Estimates, from a fitted model

For each compound: ML-estimated band-gap energy [electronvolts]; ML-estimated Debye temperature θ_D [K]; ML-estimated formation energy [eV/atom]; ML-estimated average volume per atom [Å^3]; ML-estimated Young's modulus [GPa]
Na0.93Zn0.07NbBr3 = 1.17, 160, -1.31, 27.2, 26.0
Sr2GaTaTe6 (I4/m) = 0.46, 160, -0.97, 31.7, 37.5
In2Zn2Te5 = 1.55, 180, -0.48, 31.5, 43.9
CoCdNO4 = 2.97, 300, -0.93, 12.34, 62
K2NaSmCl6 = 6.11, 210, -2.41, 29.2, 25.2
Zn3Ag2Ge2Te8 = 0.66, 190, -0.27, 29.3, 45.9
BiGa2Tl2S7 = 1.81, 190, -0.55, 25.5, 40.3
Sr0.81Ti0.95Cu0.19O3 = 2.46, 510, -3.24, 11.93, 202
Mo2Cs3Se11 = 1.48, 130, -0.71, 32.6, 18.2
GaP0.9Sb0.1 = 1.95, 410, -0.47, 21.0, 127
IrInO3 (No. 15) = 1.50, 380, -1.31, 11.32, 194
YLiSe2 = 2.86, 270, -1.93, 23.3, 65
As2O = 1.86, 240, -0.66, 20.5, 39.0
ZnSmCsS3 = 3.23, 220, -1.78, 27.5, 46.6
K0.6Rb0.4LiP2O6 = 7.46, 400, -2.59, 13.80, 53
Zn0.02Pd0.98S2 = 0.79, 250, -0.27, 19.09, 63
SnTi3O8 = 3.19, 690, -2.92, 10.76, 272
Dy3TiAg3S8 = 1.47, 250, -1.48, 20.9, 74
KBaCl5N9 = 4.54, 190, -0.55, 20.5, 17.3
Gd2OBr2 = 0.78, 190, -2.52, 23.9, 55
KZr2Bi5B6O21 = 3.32, 360, -2.33, 13.06, 98
Ca2SO4 = 5.22, 430, -2.71, 14.20, 75
Sb0.7Bi0.3SeI = 1.45, 140, -0.30, 31.5, 27.7
Mg0.1SePb0.9 (No. 225) = 0.37, 170, -0.56, 28.3, 65